Estimates, from a fitted model

Among its properties, CaMgGe0.92Si0.08 (Pnma, no. 62) has an ML-estimated band gap of 0.52 eV. Among its properties, In0.1Co2.9O4 has an ML-estimated band gap of 1.54 eV. Among its properties, Na1.88Cs0.12C2O4 has an ML-estimated band gap of 4.12 eV. Among its properties, Cd0.9Sr0.1Se has an ML-estimated band gap of 1.79 eV. Among its properties, BeZn4Se5 has an ML-estimated band gap of 3.32 eV. Among its properties, CsSc(SO3)2 (Pnma) has an ML-estimated band gap of 5.15 eV. Among its properties, AsBrCo3O4 has an ML-estimated band gap of 2.04 eV. Among its properties, K3Al3Sn2I20 has an ML-estimated band gap of 2.07 eV. Among its properties, Sm4Ti(SO)4 has an ML-estimated band gap of 1.21 eV. Among its properties, K2SnO2 has an ML-estimated band gap of 2.97 eV. Among its properties, In0.25Ga0.75P has an ML-estimated band gap of 2.63 eV. Among its properties, In2FeS3.6O0.4 has an ML-estimated band gap of 1.68 eV. Among its properties, AgErTe2 has an ML-estimated band gap of 0.95 eV. Among its properties, NbTl3Se4 has an ML-estimated band gap of 1.52 eV. Among its properties, MgAg2SiSe4 has an ML-estimated band gap of 2.12 eV. Among its properties, CsPbBr2.72Cl0.28 has an ML-estimated band gap of 2.27 eV.